Surrogate-model predictions

rhombohedral NaRhO2(0001) covered by tetragonal Pt2Si(101) by ML-estimated r²SCAN+rVV10 (remark: this method failed a lab check: work of separation) → work of separation 1.11 J/m²
Ce(111) on HfSi(111) (FeB structure) by ML-estimated r²SCAN+rVV10 (remark: this method has passed no lab check, and failed one on pairs that react) → work of separation 2.75 J/m²